Estimated by a model fitted to DFT

monoclinic HfO2, N on O's site next to interstitial Ni; ML-estimated HSE06 (remark: shallow levels aren't counted); location of ε(+2/+1) above the valence band edge: 1.48 eV